compound; symmetry; functional; result
Sc3MnB7; #63; ML-r2SCAN meta-GGA; ħω_p 2.02 eV
OHfCuNi; F-43m; ML-r2SCAN meta-GGA; ħω_p 4.01 eV
Ba2Nd6Ga45C9; I-4m2; ML-r2SCAN meta-GGA; ħω_p 2.79 eV
YTa4V3N8; I-4; ML-r²SCAN, from the Fermi surface; ⟨ħω_p⟩ 2.02 eV
Mn2PtSb6; #12; ML-r2SCAN meta-GGA; ħω_p 2.61 eV
Hf3AuCN; P-3m1; ML-r2SCAN meta-GGA; ħω_p 3.20 eV
La2Y4Sn3O2; #139; ML-r2SCAN meta-GGA; ħω_p 1.97 eV
KMn2Co2BeGe4; Immm; ML-r2SCAN meta-GGA; ħω_p 2.53 eV
Zr15Co3Sn10Ge2Pd8; #156; ML-r2SCAN meta-GGA; ħω_p 1.44 eV
Y6Zr13Sc2V9; #15; ML-r2SCAN meta-GGA; ħω_p 1.49 eV
FZr2TiN4; #31; ML-r2SCAN meta-GGA; ħω_p 2.22 eV
Ba2SrIr3O12; Cm; ML-r2SCAN meta-GGA; ħω_p 0.99 eV